Calculated results with some random noise added

zinc-blende SiGe, extra, interstitial O atom beside a F interstitial, an ordered alloy / approximate HSE06 (remark: F_i(+1) can rearrange into a lower defect; F_i can rearrange into a lower defect) / complex binding energy with E_F at the valence band's top: 0.38 eV
α-Al2O3, substitutional Mg on the Al site directly beside F at a site normally held by O / approximate HSE06 / binding energy, neutral complex from neutral partners: 8.22 eV
rhombohedral perovskite LaAlO3, Sr_La substitutional defect adjacent to a vacancy left by a missing O atom / approximate HSE06 / binding energy (positive if they attract) (Sr_La(-1) + v_O(0) → Sr_La–v_O(-1)): 0.34 eV
monoclinic ZrO2 (space group P21/c), Ti_Zr substitutional defect in the first coordination shell of a single Zr vacancy / approximate HSE06 (remark: the host may rearrange around Ti_Zr–v_Zr(-2); Ti_Zr–v_Zr can rearrange into a lower defect; the host may rearrange around v_Zr(-2); v_Zr can rearrange into a lower defect) / binding energy for Ti_Zr(0) + v_Zr(-2) → Ti_Zr–v_Zr(-2): 1.2 eV
HfO2 (space group Pca21), Zr on Hf's site next to interstitial O / approximate HSE06 (remark: the host may rearrange around Zr_Hf–O_i(+2); the host may rearrange around O_i(+2)) / binding energy associated with Zr_Hf(0) + O_i(+2) → Zr_Hf–O_i(+2): -0.03 eV
bixbyite In2O3 (space group Ia-3), F on O's site next to N on O's site / approximate HSE06 (remark: F_O–N_O(+5) may not be converged) / binding energy for F_O(+1) + N_O(+4) → F_O–N_O(+5): -1.25 eV
zincite (ZnO), Cl_O-Si_Zn pair / approximate HSE06 / binding energy (positive if they attract) (Cl_O(+1) + Si_Zn(+2) → Cl_O–Si_Zn(+3)): -0.98 eV
3C-SiC, B on C's site next to a vacancy of Si / approximate HSE06 (remark: B_C–v_Si(-1) can rearrange into a lower defect; v_Si can rearrange into a lower defect) / binding energy (Fermi level at the conduction band's bottom): 0.28 eV
rutile GeO2 (space group P42/mnm), Ge vacancy beside a Si_Ge substitution / approximate HSE06 (remark: Si_Ge–v_Ge(+2) can rearrange into a lower defect; Si_Ge–v_Ge can rearrange into a lower defect; v_Ge(0) can rearrange into a lower defect; the host may rearrange around v_Ge(0); v_Ge can rearrange into a lower defect) / pair binding energy (Si_Ge(0) + v_Ge(0) + 2 h⁺ → Si_Ge–v_Ge(+2)): -0.29 eV
wurtzite GaN (space group P63mc), Si substituting for Ga and the Be_Ga substitutional defect side by side / approximate HSE06 / binding energy when E_F lies at the valence band's top: 0.19 eV
bixbyite Sc2O3, one F atom in place of a host O atom and F at a site normally held by O on neighbouring sites / approximate HSE06 / pair binding energy at total charge +2: 0 eV
cubic Y2O3 (space group Ia-3), single Hf atom replacing Y with Ge occupying one Y site as its nearest neighbour / approximate HSE06 / energy lowering upon pairing, Ge_Y(+1) + Hf_Y(+1) → Ge_Y–Hf_Y(+2): -0.11 eV
Hf0.5Zr0.5O2 in hafnia's polar orthorhombic form, with Hf and Zr in alternate (001) planes, Ga_Hf substitutional defect paired with a single C atom replacing O at nearest-neighbour distance / approximate HSE06 (remark: the host may rearrange around C_O(+4)) / binding energy of the complex formed via C_O(+4) + Ga_Hf(-1) → C_O–Ga_Hf(+3): 3.06 eV
zinc-blende GaSb, vacancy left by a missing Ga atom next to the Te_Sb substitutional defect / approximate HSE06 / complex binding energy for total charge -2: 0.72 eV
MgO (space group Fm-3m), Li_Mg-Ti_Mg pair / approximate HSE06 / neutral binding energy: 5.03 eV
β-Ga2O3, Al_Ga substitution next to an O_i interstitial / approximate HSE06 / association energy for Al_Ga(0) + O_i(+1) → Al_Ga–O_i(+1): 0.06 eV
diamond cubic Si, 1NN complex of substitutional C on the Si site with an interstitial N atom / approximate HSE06 / binding energy at E_F = the valence band's top: 0.8 eV
zinc-blende GaAs, As_Ga-Te_As complex / approximate HSE06 / binding energy of the pair in charge state +1: 0.29 eV
sinoite (Si2N2O), B on Si's site next to N on O's site / approximate HSE06 / charge-conserving binding energy for B_Si(-1) + N_O(-1) → B_Si–N_O(-2): -1.1 eV
β-Si3N4, H_i defect as a nearest neighbour of the Ti_Si substitutional defect / approximate HSE06 / binding energy (positive if they attract) (Ti_Si(0) + H_i(+1) → Ti_Si–H_i(+1)): -0.26 eV
InGaZnO4 (space group P2/m), Mg_Zn substitution paired with a V_O vacancy, an ordered alloy / approximate HSE06 / binding energy with pair and constituents neutral: -0.25 eV
2H-AlN, nearest-neighbor pair of O substituting for N and a Mg atom occupying an Al site / approximate HSE06 / pair binding energy at total charge +1: 0.57 eV
bulk 2H-WS2, Re on the W sublattice directly beside O substituting for S / approximate HSE06 (remark: the donor level of Re_W is probably too deep) / binding energy (positive if they attract) (O_S(0) + Re_W(+1) → O_S–Re_W(+1)): 0.06 eV
CaF2 (space group Fm-3m), Na on Ca's site next to a vacancy of Ca / approximate HSE06 / binding energy (positive if they attract) (Na_Ca(-1) + v_Ca(-1) → Na_Ca–v_Ca(-2)): 0.01 eV